tetragonal Gd10Y5Si6P6 (space group P4/mmm) by ML-r2SCAN+rVV10 -> G-modulus 53 GPa
rhombohedral Y4Se (space group R-3m), neutral vacant Se site (Va_Se), Se-rich by ML-r²SCAN -> ΔE_f 4.51 eV
a-ZrO2 with an AgTl metal gate by ML-r²SCAN (remark: a learned potential made the glass; this method failed a lab check) -> metal gate effective work function 3.93 eV
NiSi2(110) contact to monolayer BiOI by ML-r2SCAN+rVV10 -> rigid work of separation 0.29 J/m^2
SiGe (15.625% Ge)/SiGe (68.75% Ge) heterojunction, coherently strained to (001)-oriented Ge by ML-HSE06 + SOC (remark: this method failed a lab check) -> valence band step from Si0.3125Ge0.6875 to Si0.84375Ge0.15625 -0.26 eV
monoclinic Ni2TeO3 (space group P21) by ML-r²SCAN -> G-modulus 40.6 GPa
amorphous Si28Ga27Se39Te6 by ML-HSE (remark: a learned potential made the glass) -> predicted band gap (tail states excluded) 2.23 eV
tetragonal Y2AuZn4Ir3 (space group P-4m2) by ML-r²SCAN -> ω_p 3.94 eV
cubic ScHfRh2 (space group Fm-3m) by ML-r²SCAN -> electron-phonon resistivity at 300 K 14.7 micro-ohm cm
trigonal BiTiAsO6 (space group P312) by ML-r²SCAN (remark: without LO-TO splitting) -> ω_max(Γ) 707 cm⁻¹
amorphous Te27Sb73 by ML-r2SCAN+rVV10 (remark: a learned potential made the glass) -> dens. 6.08 g cm⁻³
monoclinic InAl2P3 (space group Cc), Te in an interstitial position (Te_i) by an ML model of the study of a defect (r2SCAN, against HSE06's band edges) (remark: further charges may be stable) -> E_f(defect) at E_F = (E_V + E_C)/2 for the most favorable chemical potentials 4.10 eV
amorphous Si67La19B14 oxide by ML-r²SCAN (remark: a learned potential made the glass) -> total dielectric constant (electronic + ionic) 6.96
monoclinic zinc gallium telluride(1 1 1) surface (space group Pc), from the bulk band edges by ML-HSE -> IP 5.60 eV
orthorhombic Ag2FeF5 (space group Cmcm) by ML-r²SCAN (remark: without LO-TO splitting) -> ω_max(Γ) 531 cm⁻¹
monoclinic Hf2NiAgW2N(0 1 0) surface (space group Pm) by ML-r²SCAN -> surface formation energy 2.37 J/m^2
tetragonal Hf3ZrNb4Si8 (space group P4/mmm) by ML-GGA-PBEsol -> bulk modulus B 175 GPa
triclinic Ba2Li3Mg4SbPt4O18 (space group P-1) by ML-r2SCAN0 (remark: without LO-TO splitting) -> ω_max(Γ) 729 cm⁻¹
tetragonal Zr2AuZn(1 1 3) surface (space group P4/mmm) by ML-r²SCAN -> surface formation energy 1.67 J/m^2
tetragonal Ca4P2O(001)/tetragonal WO3(001) by ML-r2SCAN+rVV10 with HSE06 band edges -> valence band step from WO3 to Ca4P2O 2.08 eV
tetragonal Ca4Zr3TiO12 (space group I4mm), Ca vacancy diffusion, ion charge: 2, path: the easiest by ML-r2SCAN on a learned potential's paths -> migration energy barrier 1.74 eV
tetragonal Ta4MoC4(0 0 1) surface (space group P4/nmm) by ML-r²SCAN -> vacuum work function 3.57 eV
hexagonal Sr3ScB9O18 (space group P63/m) by ML-r²SCAN -> bulk modulus B 70 GPa
V4WRu5 (space group P4/mmm) by ML-r²SCAN -> predicted VBM–CBM gap 0.00 eV